## Sr₅As₂S₂ [Cmcm, No. 63]
ML-DFT (r2SCAN) results
incompressibility: 40 GPa

## TaInBa₂S₆ [P2₁/c, No. 14]
ML-DFT (r2SCAN) results
incompressibility: 71 GPa

## ZnCuNi₁₄ [Amm2, No. 38]
ML-DFT (r2SCAN) results
incompressibility: 205 GPa

## Mn₃TaGdGe₂ [P4mm, No. 99]
ML-DFT (PBEsol) results
incompressibility: 156 GPa